Approximate values: calculated results with some random noise added.

For reference, the approximate HSE06 metastable transition level (4+/3+) above Ev for the As–N complex (AsGe–NO) in rutile GeO2 (remark: As_Ge–N_O(+4) has rearranged away from the named sites; As_Ge–N_O(+4) may not be converged) is 0.89 eV.
For monoclinic InGa3N4(010) [wurtzite (11-20)] with a tetragonal Bi2OS2(001) overlayer, the approximate r²SCAN+rVV10 with HSE06 band edges band offset CBM(Bi2OS2) − CBM(InGa3N4) is about -0.5 eV.
Within the approximate r²SCAN approximation, the solute segregation energy ΔE_seg referenced to a bulk-like site in Si for Ge on (110) Si with In substitution for either Ge or Si at the interface (0.8×10¹⁴/cm²) takes the value -0.3 eV.
The solute segregation energy ΔE_seg referenced to a bulk-like site in Si obtained with approximate HSE06 for Se substituting for Ge or Si at the Si0.75Ge0.25/Si(001) heterointerface (1.69×10¹⁴/cm²) (remark: the alloy is an ordered stand-in) is about -0.1 eV.
The entry for the interface of InP0.625As0.375 with Al0.25In0.75As, pseudomorphic on In0.75Al0.25As(001) records the approximate HSE06+SOC band offset CBM(In0.75Al0.25As) − CBM(InAs0.375P0.625) as 0.2 eV.
Entry for O-vacancy-assisted migration of O-site S in wurtzite BeO (P63mc, charge state 0) (remark: At the highest saddle the closed shell isn't the lowest electronic state): approximate HSE06 maximum saddle-point energy of jumps in which the solute moves = about 4.76 eV.
For a system consisting of the Bi–F complex (Bi_{Si}–F_{i}) in diamond cubic Si (Fd-3m), the approximate HSE06 pairing energy for neutral pair from neutral constituents (> 0 is attractive) is about 1.6 eV.
Method: approximate r²SCAN; property: transition level (4+/2+) above Ev; structure: the N–H complex (N_{O}–H_{i}) in corundum (Al2O3) (remark: N_O–H_i(+4) may not be converged; the host may rearrange around N_O–H_i(+4)); value: -0.3 eV.
For reference, the approximate HSE06 barrier to long-range migration in three dimensions for Al migration by the vacancy mechanism in GaSb (F-43m, zinc-blende, on Ga's site, paired with a vacancy of Ga, charge -3) is about 1.53 eV.
The pairing energy for Fermi level at the valence band maximum (> 0 is attractive) obtained with approximate HSE06 for the O–Zn complex (OP–ZnIn) in zinc blende InP (F-43m) is 0.6 eV.
The approximate HSE06 data give the pairing energy for Fermi level in the middle of the gap (> 0 is attractive) for the Be–Be complex (BeGa–BeGa) in cubic GaAs as -0.2 eV.
For the C–La complex (CO–LaZr) in monoclinic ZrO2, the acceptor level (0/-) above Ev at the approximate r²SCAN level of theory is 2.5 eV.
The donor level (+/0) below Ec for Sn-site Si (SiSn) in cassiterite (SnO2), according to approximate HSE06, is 2.59 eV.
